Calculated results with some random noise added

Calculations on the S-Zr pair (SO–ZrHf) in monoclinic HfO2 with approximate HSE06 yield a complex binding energy (neutral defects, positive = bound) of 0.51 eV. With approximate HSE06, we obtain for the Al-P pair (AlSi–PC) in 4H-SiC a complex binding energy (Fermi level at the valence band maximum, positive = bound) of 0.49 eV. With approximate HSE06, we obtain for the C-Ge pair (CN–GeAl) in AlN a complex binding energy (C_N^- + Ge_Al^- ⇌ (C_N-Ge_Al)^2-, positive = bound) of 0.14 eV. Calculations on the Ca-Hf pair (CaAl–HfAl) in alpha-Al2O3 (space group R-3c) with approximate HSE06 yield a complex binding energy (Ca_Al^- + Hf_Al^0 ⇌ (Ca_Al-Hf_Al)^-, positive = bound) of 0.23 eV. With approximate HSE06, we obtain for the Na-vacancy pair (NaMg–VMg) in MgO a complex binding energy (Na_Mg^0 + V_Mg^+ ⇌ (Na_Mg-V_Mg)^+, positive = bound) of 0.81 eV. With approximate HSE06, we obtain for the B-H pair (B_Ge–H_i) in Ge a complex binding energy (B_Ge^- + H_i^+ ⇌ (B_Ge-H_i)^0, positive = bound) of 0.55 eV. Calculations on the Ga-K pair (GaSn–KSn) in alpha-SnO with approximate HSE06 yield a complex binding energy (Fermi level at the valence band maximum, positive = bound) of 0.62 eV. Calculations on the O-O pair (OP–OP) in GaP with approximate HSE06 yield a complex binding energy (O_P^+ + O_P^+ ⇌ (O_P-O_P)^2+, positive = bound) of 0.18 eV. Calculations on interstitial H next to interstitial O in monoclinic ZrO2 (space group P21/c) with approximate HSE06 yield a complex binding energy (neutral defects, positive = bound) of 2.93 eV. Calculations on the B-N pair (B_Ga–N_i) in GaN with approximate HSE06 yield a complex binding energy (B_Ga^0 + N_i^- ⇌ (B_Ga-N_i)^-, positive = bound) of 1.53 eV. With approximate HSE06, we obtain for the Al-H pair (Al_Si–H_i) in α-quartz SiO2 (space group P3221) a complex binding energy (Al_Si^0 + H_i^+ ⇌ (Al_Si-H_i)^+, positive = bound) of 0.87 eV. With approximate HSE06, we obtain for the Si-vacancy pair (SiY–VY) in cubic Y2O3 a complex binding energy (Fermi level in the middle of the gap, positive = bound) of 1.53 eV. With approximate HSE06, we obtain for the Li-N pair (LiZn–NO) in ZnO (remark: the host may rearrange around Li_Zn–N_O(+4); a level of Li_Zn(0) may be missing; Li_Zn probably holds its hole too weakly here; the host may rearrange around N_O(+3)) a complex binding energy (Li_Zn^0 + N_O^3+ + h⁺ ⇌ (Li_Zn-N_O)^4+, positive = bound) of 3.45 eV.